Surrogate-model predictions

formula, space group, case, method, remark, result
4H-SiC, -, O at a site normally held by C immediately neighbouring the In-on-C substitution, ML-estimated HSE06, shallow levels aren't counted, +1/-1 transition level relative to the CBM (downward) 0.72 eV
monoclinic HfO2, P21/c, copper atom occupying a hafnium site next to a Si_O substitution, ML-HSE06, shallow levels aren't counted, 0/-1 level below the conduction band minimum 2.31 eV
tetragonal SrTiO3, -, nearest-neighbor pair of a N_O substitution and Li replacing a Ti atom, ML-predicted HSE06, shallow levels aren't counted, ε(-1/-4) measured down from the conduction band edge 1.44 eV
bixbyite Y2O3, -, La on Y's site next to Zn on Y's site, ML-HSE06, shallow levels aren't counted, ε(+1/0) measured down from the conduction band edge 4.73 eV
rhombohedral LaAlO3, -, nearest-neighbor pair of a Cr_i interstitial and interstitial chromium, surrogate HSE06, shallow levels aren't counted, +4/+3 thermodynamic level below the CBM 2.95 eV
α-Al2O3, -, F on O's site next to interstitial Cr, ML-predicted HSE06, shallow levels aren't counted, transition level below conduction band (+4/+3) 6.84 eV
bulk hexagonal BN, -, nearest-neighbour pair of F occupying one N site and one B atom in place of a host N atom, estimated HSE06, shallow levels aren't counted, transition level below conduction band (-1/-2) 0.68 eV
rutile TiO2, P42/mnm, Ga on O's site next to Si on Ti's site, estimated HSE06, shallow levels aren't counted, charge transition level (+3/+1) below the conduction band minimum 1.02 eV
wurtzite ZnO, -, Si_O-Ni_i complex, ML-predicted HSE06, shallow levels aren't counted, transition level below conduction band (+2/+1) 1.35 eV
quartz-type GeO2, -, Li on Ge's site next to Sn on Ge's site, ML-predicted HSE06, shallow levels aren't counted, energy of the 0/-1 transition below the conduction band bottom 3.62 eV
silicon, -, extra Fe atom between lattice sites and Sn substituting for Si side by side, ML-estimated HSE06, shallow levels aren't counted, transition level below conduction band (+1/0) 0.35 eV
wurtzite GaN, -, K at a site normally held by Ga with an empty Ga lattice site as its nearest neighbour, estimated HSE06, shallow levels aren't counted, transition level below conduction band (-1/-2) 1.08 eV
quartz (SiO2), P3221, Zn on Si's site next to interstitial Cu, ML-estimated HSE06, shallow levels aren't counted, energy of the +1/0 transition below the conduction band bottom 5.53 eV
hexagonal La2O3, -, nearest-neighbor pair of tungsten replacing a lanthanum atom and substitutional carbon on the oxygen sublattice, ML-predicted HSE06, shallow levels aren't counted, distance of the 0/-1 level below the conduction band 1.77 eV
wurtzite AlN, -, C on Al's site next to Ti on Al's site, ML-estimated HSE06, shallow levels aren't counted, charge transition level (-3/-4) below the conduction band minimum 0.25 eV
bixbyite In2O3, Ia-3, extra Cl atom between lattice sites paired with substitutional Mo on the In site at nearest-neighbour distance, surrogate HSE06, shallow levels aren't counted, transition level below conduction band (+4/+3) 1.4 eV
HfSiO4, I41/amd, Cu at an interstitial site paired with a vacancy left by a missing O atom at nearest-neighbour distance, ML-estimated HSE06, shallow levels aren't counted, +4/+3 transition level relative to the CBM (downward) 6.04 eV
zinc-blende AlAs, -, Al_As-N_i complex, ML-predicted HSE06, shallow levels aren't counted, depth of the +2/+1 level below the CBM 2.07 eV
B1 MgO, -, nearest-neighbour pair of a single Hf atom replacing Mg and one Cr atom in an interstitial position, estimated HSE06, shallow levels aren't counted, transition level below conduction band (+3/+2) 2.83 eV
monoclinic Ga2O3, -, Cr interstitial immediately neighbouring one N atom in an interstitial position, ML-estimated HSE06, shallow levels aren't counted, +2/+1 thermodynamic level below the CBM 2.02 eV